Calculated results with some random noise added

InGaZnO4, S interstitial with charge 0, ordered crystalline by approximate HSE06 -> activation energy for migration (along [0 1 0]) 0.44 eV
ZrO2 (P21/c), migration of interstitial S, monoclinic, charge -2 by approximate HSE06 (remark: r2SCAN's barrier changed by +0.90 eV from the smaller supercell to the larger, so it may not be converged in the cell's size; The r2SCAN search in 240 sites also met a path whose top is at only about 1.1 eV) -> migration enthalpy (within the (1 0 0) plane) 2.18 eV
HfO2 (P21/c), Zr migration by the interstitial mechanism, monoclinic, charge +4 by approximate r2SCAN -> migration enthalpy (along [1 0 0]) 2.45 eV
La2O3 (P-3m1), Ti atom at an interstitial site, q = +2, hexagonal, unpaired electrons: 2 by approximate r2SCAN (remark: The lowest form's or the saddle's largest moves, in the smaller cell and then in HSE06, add up to over 0.8 Å, so HSE06's value is less sure) -> energy barrier for diffusion (excluding formation) (within the (0 0 1) plane) 1.61 eV
rutile SnO2, vacancy-mediated S_O (V_O partner) in charge state +2 by approximate r2SCAN -> long-range migration barrier (along [0 0 1]) 1.78 eV
GaP (F-43m), Ti(Ga) diffusing via V(Ga) in the -2 charge state, zinc-blende by approximate r2SCAN -> rate-limiting migration barrier (in all three dimensions) 1.95 eV
Al2O3, Ta atom at an interstitial site with charge +2, θ-phase, unpaired electrons: 1 by approximate r2SCAN -> migration enthalpy (along [0 0 1]) 1.4 eV
BN, Ga_B + V_B complex with charge -3, zinc-blende by approximate r2SCAN -> long-range migration barrier (in all three dimensions) 3.29 eV